2L-MnS by ML-r2SCAN+rVV10 (remark: this method failed a lab check) -> work of separation W_sep 0.381 J m⁻²
bilayer black P by ML-r2SCAN+rVV10 (remark: this method failed a lab check) -> work of separation W_sep 0.374 J m⁻²
bilayer Ta2Se3 by ML-r2SCAN+rVV10 (remark: this method failed a lab check) -> work of separation W_sep 0.356 J m⁻²
2L-Hf2PTe2 by ML-r2SCAN+rVV10 (remark: this method failed a lab check) -> work of separation W_sep 0.355 J m⁻²
2L-Mn2Se3 by ML-r2SCAN+rVV10 (remark: this method failed a lab check) -> work of separation W_sep 0.426 J m⁻²
bilayer ZrTe by ML-r2SCAN+rVV10 (remark: this method failed a lab check) -> work of separation W_sep 0.493 J m⁻²
bilayer MnS3 by ML-r2SCAN+rVV10 (remark: this method failed a lab check) -> work of separation W_sep 0.345 J m⁻²
2L-RuOCl2 by ML-r2SCAN+rVV10 (remark: this method failed a lab check) -> work of separation W_sep 0.270 J m⁻²
2L-ZrTeSe by ML-r2SCAN+rVV10 (remark: this method failed a lab check) -> work of separation W_sep 0.295 J m⁻²
2L-LiTa2S4 by ML-r2SCAN+rVV10 (remark: this method failed a lab check) -> work of separation W_sep 0.395 J m⁻²
2L-Pt2KS3 by ML-r2SCAN+rVV10 (remark: this method failed a lab check) -> work of separation W_sep 0.387 J m⁻²
bilayer CrBr3 by ML-r2SCAN+rVV10 (remark: this method failed a lab check) -> work of separation W_sep 0.202 J m⁻²
bilayer CoTe by ML-r2SCAN+rVV10 (remark: this method failed a lab check) -> work of separation W_sep 0.368 J m⁻²
2L-Nb3SiTe6 by ML-r2SCAN+rVV10 (remark: this method failed a lab check) -> work of separation W_sep 0.360 J m⁻²
2L-MnGa2Se4 by ML-r2SCAN+rVV10 (remark: this method failed a lab check) -> work of separation W_sep 0.268 J m⁻²
2L-Sr3Fe2O5Cl2 by ML-r2SCAN+rVV10 (remark: this method failed a lab check) -> work of separation W_sep 0.346 J m⁻²